## AgCd5 [P6322]
ML-r²SCAN results
reflectance (650 nm): 78.7 %

## PdSn3 on c-BN(001)
ML-r²SCAN with HSE06 band edges results
remark: this method failed a lab check
hole barrier: 2.68 eV

## Ba2Ho3Te3As2F13 [P1, #1]
ML-r²SCAN results
electron mass (along c): 3.0 m_e

## La2CrO6 [C2/c, #15], neutral La vacancy defect, μ_La at the La-rich limit
ML-r²SCAN results
unrelaxed formation energy: 15.7 eV

## CaYO(BO3) [Pnma]
ML-HSE06 results
birefringence: 0.039

## Al6AgBi2 [C2/m, #12]
ML-r²SCAN results
width of hyperbolic range: 0.000 eV

## Y2IrInN [P4/mmm, #123]
ML-r²SCAN results
reflectance (650 nm): 51.5 %

## Zr3Tc [Immm, #71]
ML-r²SCAN results
elastic constant (C11): 227 GPa